Compound, Theory, Remark, Conduction-band offset (second layer minus the first layer) [eV]
Zn₀.₈₁₂₅Mg₀.₁₈₇₅S₀.₃₁₂₅Se₀.₆₈₇₅/Si₁₋ₓGeₓ (x = 0.75) heterojunction (substrate: GaAs(001)), ML-HSE06+SOC, this method failed a lab check, -0.07
Zn0.4375Mg0.5625Te/In0.875Al0.125As on InP(001), ML-HSE06+SOC, this method failed a lab check, -1.33
AlₓGa₁₋ₓSb (x = 0.3125)/In₀.₁₈₇₅Al₀.₀₆₂₅Ga₀.₇₅As₀.₅Sb₀.₅ heterojunction (substrate: InP(001)), ML-HSE06+SOC, this method failed a lab check, -0.48
Al₀.₉₃₇₅Ga₀.₀₆₂₅As₀.₄₃₇₅Sb₀.₅₆₂₅/InAs₁₋ₓPₓ (x = 0.3125) heterojunction (substrate: InP(001)), ML-HSE06+SOC, this method failed a lab check, -0.95
AlSb/In₀.₆₈₇₅Ga₀.₃₁₂₅As₀.₄₃₇₅Sb₀.₅₆₂₅ heterojunction (substrate: InP₀.₆₈₇₅Sb₀.₃₁₂₅(001)), ML-HSE06+SOC, this method failed a lab check, -1.02
Si₁₋ₓGeₓ (x = 0.78125)/Si₁₋ₓGeₓ (x = 0.5) heterojunction (substrate: Ge(001)), ML-HSE06+SOC, this method failed a lab check, -0.31
ZnₓCd₁₋ₓSe (x = 0.3125)/ZnₓMg₁₋ₓSe (x = 0.25) heterojunction (substrate: Zn₀.₅Mg₀.₅Se(001)), ML-HSE06+SOC, this method failed a lab check, 0.92
AlSb/In0.5625Al0.125Ga0.3125As on In0.375Al0.625As(001), ML-HSE06+SOC, this method failed a lab check, -0.67
ZnₓCd₁₋ₓSe (x = 0.125)/Hg₀.₅₆₂₅Cd₀.₂₅Mg₀.₁₈₇₅S heterojunction (substrate: MgS(110)), ML-HSE06+SOC, this method failed a lab check, -0.46
GaAs₀.₁₂₅P₀.₅₆₂₅Sb₀.₃₁₂₅/AlₓGa₁₋ₓAs (x = 0.3125) heterojunction (substrate: GaSb(110)), ML-HSE06+SOC, this method failed a lab check, -0.06
AlₓGa₁₋ₓP (x = 0.0625)/AlₓGa₁₋ₓAs (x = 0.25) heterojunction (substrate: AlP(001)), ML-HSE06+SOC, this method failed a lab check, 0.01
HgₓCd₁₋ₓTe (x = 0.25)/CdSe₁₋ₓTeₓ (x = 0.5) heterojunction (substrate: CdTe(110)), ML-HSE06+SOC, this method failed a lab check, -0.16
In₀.₅Al₀.₀₆₂₅Ga₀.₄₃₇₅As/Si₁₋ₓGeₓ (x = 0.96875) heterojunction (substrate: GaAs(001)), ML-HSE06+SOC, this method failed a lab check, 0.27
Si₁₋ₓGeₓ (x = 0.875)/Al₀.₅Ga₀.₅Sb₀.₅₆₂₅P₀.₄₃₇₅ heterojunction (substrate: In₀.₄₃₇₅Ga₀.₅₆₂₅As(001)), ML-HSE06+SOC, this method failed a lab check, 0.50
GaN/In₀.₀₆₂₅Al₀.₃₁₂₅Ga₀.₆₂₅N heterojunction (substrate: Al₀.₃₁₂₅Ga₀.₆₈₇₅N(10−10)), ML-HSE06+SOC, this method failed a lab check, 0.12
InₓGa₁₋ₓAs (x = 0.125)/In₀.₃₇₅Al₀.₁₂₅Ga₀.₅As heterojunction (substrate: InP(001)), ML-HSE06+SOC, this method failed a lab check, 0.06
CdSe₁₋ₓTeₓ (x = 0.6875)/AlSb heterojunction (substrate: CdTe(001)), ML-HSE06+SOC, this method failed a lab check, 0.67
Ge/AlP₁₋ₓSbₓ (x = 0.375) heterojunction (substrate: GaAs(001)), ML-HSE06+SOC, this method failed a lab check, -0.18
GaAs₁₋ₓSbₓ (x = 0.4375)/In₀.₅₆₂₅Ga₀.₄₃₇₅As₀.₂₅P₀.₇₅ heterojunction (substrate: InP(001)), ML-HSE06+SOC, this method failed a lab check, -0.06
In0.5Ga0.5As/In0.8125Al0.1875As0.9375P0.0625 on InP(110), ML-HSE06+SOC, this method failed a lab check, 0.18
Ge0.90625Sn0.09375/In0.3125Al0.625Ga0.0625As on In0.5Ga0.5As(001), ML-HSE06+SOC, this method failed a lab check, 0.58
Hg₀.₃₁₂₅Mg₀.₆₈₇₅Se₀.₉₃₇₅Te₀.₀₆₂₅/In₀.₁₈₇₅Ga₀.₈₁₂₅As₀.₈₁₂₅P₀.₁₈₇₅ heterojunction (substrate: InP(110)), ML-HSE06+SOC, this method failed a lab check, -0.23
In₀.₁₈₇₅Ga₀.₈₁₂₅As₀.₆₈₇₅P₀.₃₁₂₅/CdₓMg₁₋ₓS (x = 0.4375) heterojunction (substrate: InP(001)), ML-HSE06+SOC, this method failed a lab check, 0.35
In₀.₅₆₂₅Al₀.₄₃₇₅As₀.₃₁₂₅Sb₀.₆₈₇₅/InₓAl₁₋ₓP (x = 0.75) heterojunction (substrate: InAs(001)), ML-HSE06+SOC, this method failed a lab check, -0.21